Crystal	Symmetry	System	Theory	Remark	Result
MnFe$_3$(111) slab	Fm-3m	-	ML-r2SCAN	-	E$_{vac}$ − E$_F$ 3.85 eV
Pb$_3$Sr$_2$O$_8$(110) slab	C2/m	from the bulk band edges	ML-HSE06	-	IP 6.71 eV
amorphous Zn49Ga30Th21 oxide	-	-	ML-r2SCAN+rVV10	a learned potential made the glass	Young's modulus (Y) 100 GPa
Ga$_7$ScLi$_{16}$B$_8$S$_{32}$(110) slab	I-4	-	ML-r2SCAN	-	E$_{surf}$ 0.50 J/m²
SnPt$_6$Ni	P4/mmm	-	ML-r2SCAN	-	ΔH$_f$ -0.20 eV per atom
film of Al(001) on TiC(001)	-	-	ML-r2SCAN+rVV10	this method failed a lab check	reversible work per unit area to separate the interface into two free surfaces 2.18 J/m²
Ba2TiS4	Pnma	-	ML-r2SCAN and r2SCAN+rVV10	-	static k value 14.8
Pb2IrF8	C2/m	(100) surface	ML-r2SCAN	-	IP 6.64 eV
PtTh$_2$	I4/mcm	neutral Th vacancy (VTh), Th-rich chemical potentials	ML-r2SCAN	-	defect formation enthalpy ΔH$_f$ 2.45 eV
Ag$_2$GeTeS$_2$	Cmc2$_1$	-	ML-r2SCAN	-	optical dielectric constant 8.9
amorphous Pb$_{44.9}$Si$_{3.4}$O$_{51.7}$	-	-	ML-r2SCAN+rVV10	a learned potential made the glass	energy of formation -1.40 eV per atom
BiAg$_3$La$_2$Te$_6$	C2/m	-	ML-r2SCAN	-	optical dielectric constant 14.0
amorphous Si62Al33Ta5 oxide	-	-	an ML model of a learned potential	-	density (d) 2.61 g/cc
Mo$_2$MnTeO$_9$	P2$_1$	-	ML-r2SCAN	-	effective hole mass 13.7 m_e
GaAs$_{0.625}$Sb$_{0.375}$/Al$_{0.875}$Ga$_{0.125}$Sb interface, strained to InP (110)	-	-	ML-HSE06 with spin–orbit coupling	this method failed a lab check	valence band lineup (GaAs$_{0.625}$Sb$_{0.375}$ measured from Al$_{0.875}$Ga$_{0.125}$Sb) -0.15 eV
Al$_4$Ni$_3$O$_9$	P-1	-	ML-r2SCAN	-	bulk modulus B 208 GPa
film of Ag(001) on C-terminated W$_2$C(110)	-	-	ML-r2SCAN+rVV10	this method failed a lab check	reversible work per unit area to separate the interface into two free surfaces 1.99 J/m²
BeHgSe$_2$(100) slab	Pmn2$_1$	from the bulk band edges	ML-HSE06	-	IP 5.73 eV
Ru$_{12}$Sc$_2$Si$_7$	P-6	-	ML-r2SCAN	-	ΔH$_f$ -0.58 eV per atom
Li$_4$TeO$_5$(301) slab	I4/m	-	ML-r2SCAN	-	IP 6.15 eV
monolayer phosphorene on Ru(10-10)	-	-	ML-r2SCAN+rVV10 with HSE06 band edges	this method failed a lab check	n-type Schottky barrier height 0.58 eV
SrCuFeO3	P21	-	ML-r2SCAN+U	-	G 26.9 GPa
Ru$_2$Ga$_2$Be$_3$SrO$_{12}$	C2/m	-	ML-r2SCAN	-	m$_e$* 5.4 m_e
Bi$_2$Sc$_4$AsP	P2/m	-	ML-r2SCAN	-	G 45.9 GPa
YNi4Au8	I4/mmm	(101) surface	ML-RPBE	-	O adsorption energy (RPBE) 0.43 eV
Ca$_2$CdO$_3$	P2/m	-	ML-r2SCAN	without LO-TO splitting	ω$_{max}$(Γ) 491 cm-1
Zr4C3	C2/m	-	ML-r2SCAN	-	intrinsic resistivity at 300 K 28.2 uOhm cm
Ta$_3$MnSe$_6$	P6$_3$22	-	ML-r2SCAN+rVV10	-	ΔH$_f$ -0.96 eV per atom
LaSr$_3$SbTe$_3$	P4/mmm	neutral Te vacancy (VTe), Te-rich chemical potentials	ML-r2SCAN	-	defect formation enthalpy ΔH$_f$ 4.36 eV
Ga$_3$La$_2$Si	P-6m2	-	ML-LDA	-	bulk modulus B 85 GPa
AlRu$_4$Ge$_3$	P4/mmm	-	ML-r2SCAN	-	estimated E$_{gap}$ 0.00 eV
P6/mmm YB2(11-20) on Fd-3m Si(100)	-	-	ML-r2SCAN+rVV10 with HSE06 band edges	this method failed a lab check	n-type Schottky barrier height 0.49 eV